ML estimates for real and hypothetical materials (not calculations):

* AlPt7Ca2P3 (space group I-4m2, tetragonal): ML-r²SCAN plasma frequency 2.48 eV